Estimates, from a fitted model

Columns: ML-estimated lowest direct gap [electronvolts]; ML-estimated volume per atom [Å³]; ML-estimated Young's modulus [gigapascals]; ML-estimated energy gap [eV]
C2 Cd1: 3.20 14.55 85 2.70
Fe2 Li4 O9 Zr2: 2.67 10.16 180 2.31
Ga1 Li6 O15 Sm3 Sn3: 5.34 11.44 155 4.60
Ag2I5Tb: 2.57 35.7 20.4 2.65
Ag1 Br4 I2 Rb2 Sb1: 2.27 36.8 20.8 2.18
BiS0.18Te0.82Cl: 1.29 30.7 30.8 0.79
Cu1 Lu1 O8 Te2: 2.75 12.50 139 2.56
Cu3 Se4 Zr1: 1.74 21.5 55 1.57
Sn0.33Pt0.67O2: 2.09 11.06 254 1.94
Br1 Fe1: 2.30 22.2 30.6 2.55
CoAs3P3: 0.72 17.23 182 0.44
Ca1 N1 Rb1: 2.24 23.1 42.6 1.47
Al4 Ga1 In5 Sb10: 1.07 31.2 64 0.87
Ag2 N4 O11: 3.29 12.93 17.1 3.36
Ag1 Bi1 Br4 I2 Rb2: 2.45 37.3 21.3 2.14
Er1 I1 S1: 3.71 32.1 37.1 3.55